| formula | functional | remark | result |
|---|---|---|---|
| Tl(0001)/MoN(10−10) | ML-r2SCAN+rVV10 | this method failed a lab check | ideal work of separation 1.03 J/m² |
| amorphous SiO2/HfO2 with an oxide layer of 75% Yb and 25% Ge | ML-DFT (r2SCAN) | a learned potential made the glass; this method failed a lab check; the HfO2 is largely crystalline | ΔVt -0.212 V |